Surrogate-model predictions

ML-r²SCAN+rVV10 gives Fd-3m LiGa(110) on Fm-3m ThP(100) an ideal work of separation of 1.17 J/m². ML-r²SCAN+rVV10 gives C2/m NbTe₂(20-1) on Ibam SiS₂(100) (remark: this method failed a lab check: work of separation) an ideal work of separation of 0.15 J/m². ML-r²SCAN+rVV10 predicts that Fdd2 PtF4(110) on P63/mmc WS2(0001) has an ideal work of separation of 0.32 J/m². ML-r²SCAN+rVV10 gives Fm-3m PrH₂(111) on P2/c YTaO₄(010) (remark: this method failed a lab check: work of separation) an ideal work of separation of 1.12 J/m². ML-r²SCAN+rVV10 predicts that Fd-3m Gd₂Sn₂O₇(110) on R3c BiAlO₃(11-20) has an ideal work of separation of 1.38 J/m². ML-r²SCAN+rVV10 predicts that Fm-3m Rb₂S(110) on P-62m CaP(10-10) has an ideal work of separation of 1.03 J/m². ML-r²SCAN+rVV10 gives Hf(0001) on a ZrO₂(111) (baddeleyite type) substrate (remark: this method failed a lab check: a work of adhesion's change between two substrates) an ideal work of separation of 2.37 J/m². ML-r²SCAN+rVV10 gives Pm-3m TiIr₃(110) on Pm-3m LaMg(111) an ideal work of separation of 4.06 J/m². ML-r²SCAN+rVV10 predicts that Pnnm CrB₄(100) on Pnnm FeAs₂(001) (remark: this method failed a lab check: work of separation) has an ideal work of separation of 4.29 J/m². ML-r²SCAN+rVV10 predicts that Pm-3m ScPt(110) on P4mm BaTiO₃(110) (remark: this method failed a lab check: work of separation) has an ideal work of separation of 1.93 J/m². ML-r²SCAN+rVV10 predicts that P6₂22 TaGe₂(0001) on P6₃/mmc Zr(0001) has an ideal work of separation of 4.02 J/m². ML-r²SCAN+rVV10 gives Pnma Cr₃C₂(001) on Cmc2₁ Bi₂SiO₅(100) (remark: this method failed a lab check: work of separation) an ideal work of separation of 3.1 J/m². ML-r²SCAN+rVV10 predicts that P2/c ScTaO4(010) on P3121 GeO2(01-11) has an ideal work of separation of 1.19 J/m². ML-r²SCAN+rVV10 gives P-31c Ti₆O(0001) on Pnma SrCO₃(001) (remark: this method failed a lab check: work of separation) an ideal work of separation of 1.31 J/m². ML-r²SCAN+rVV10 gives I4₁/amd Sn(100) on Cmcm FeAl₆(100) an ideal work of separation of 1.29 J/m². ML-r²SCAN+rVV10 gives Cmcm LaRh(111) on P6₃/mmc Hf(10-10) an ideal work of separation of 3.18 J/m².